Surrogate-model predictions

When vacancy-mediated Fe diffusion on the Zn sublattice in wurtzite ZnO (charge state -3) is calculated with ML-hybrid DFT (HSE06), the migration barrier is 1.04 eV.

We ran surrogate DFT (r2SCAN) on Ru_i migration in zinc-blende BAs (charge state 0) and found that its migration barrier is 1.92 eV.

We ran ML-predicted DFT (r2SCAN) on Sb_i migration in corundum Al2O3 (charge state +3) and found that its migration barrier is 2.99 eV.

We ran estimated DFT (r2SCAN) on vacancy-mediated Ca diffusion on the Cd sublattice in zinc-blende CdTe (charge state -2) and found that its migration barrier is 1.25 eV.

When Fe_i migration in polar orthorhombic HfO2 (charge state 0) is calculated with surrogate hybrid DFT (HSE06), the migration barrier is 1.54 eV.

When Sc_i migration in wurtzite AlN (charge state +3) is calculated with estimated DFT (r2SCAN), the migration barrier is 1.73 eV.

When Ge_i migration in zinc-blende AlAs (charge state -2) is calculated with estimated DFT (r2SCAN), the migration barrier is 1.07 eV.

We ran ML-DFT (r2SCAN) on vacancy-mediated Sn diffusion on the Zr sublattice in tetragonal ZrO2 (charge state -4) and found that its migration barrier is 2.9 eV.

When Nb_i migration in bulk 2H-WS2 (charge state +2) is calculated with surrogate DFT (r2SCAN), the migration barrier is 1.58 eV.

When As migration by the interstitial mechanism in YF3 (space group Pnma) (orthorhombic, charge +3) is calculated with surrogate DFT (r2SCAN), the migration barrier is 1.71 eV.

We ran ML-predicted DFT (r2SCAN) on vacancy-mediated Mo diffusion on the C sublattice in 3C-SiC (charge state 0) and found that its migration barrier is 5.45 eV.

We ran ML-DFT (r2SCAN) on Cu_i migration in ordered ferroelectric Hf0.5Zr0.5O2 (charge state +1) and found that its migration barrier is 1.17 eV.

When Cr_i migration in rock-salt MgO (charge state +2) is calculated with surrogate DFT (r2SCAN), the migration barrier is 0.94 eV.

We ran surrogate DFT (r2SCAN) on W_i migration in bixbyite Sc2O3 (charge state +6) and found that its migration barrier is 2.49 eV.

We ran ML-estimated DFT (r2SCAN) on vacancy-mediated Ni diffusion on the Ti sublattice in rock-salt TiC and found that its migration barrier is 4.61 eV.

We ran estimated DFT (r2SCAN) on vacancy-mediated F diffusion on the C sublattice in diamond-cubic C (charge state -1) and found that its migration barrier is 5.43 eV.

When Mn_i migration in tetragonal SnO (charge state +1) is calculated with ML-DFT (r2SCAN), the migration barrier is 0.73 eV.

When N_i migration in zinc-blende InP (charge state -1) is calculated with ML-DFT (r2SCAN), the migration barrier is 1.55 eV.

We ran ML-hybrid DFT (HSE06) on vacancy-mediated Mo diffusion on the Zn sublattice in zinc-blende ZnTe (charge state 0) and found that its migration barrier is 1.67 eV.

When Mo_i migration in fluorite-type CaF2 (charge state 0) is calculated with ML-DFT (r2SCAN), the migration barrier is 1.46 eV.

We ran surrogate hybrid DFT (HSE06) on Ru migration by the interstitial mechanism in ZnS (space group F-43m) (zinc-blende, charge +1) and found that its migration barrier is 0.84 eV.

We ran ML-DFT (r2SCAN) on Co migration by the vacancy mechanism in TaN (space group P-6m2) (WC-type, on N's site, paired with a vacancy of N) and found that its migration barrier is 4.85 eV.

When S_i migration in wurtzite BeO (charge state +2) is calculated with ML-predicted DFT (r2SCAN), the migration barrier is 1.78 eV.

We ran ML-DFT (r2SCAN) on vacancy-mediated W diffusion on the Ga sublattice in wurtzite GaN (charge state -2) and found that its migration barrier is 2.76 eV.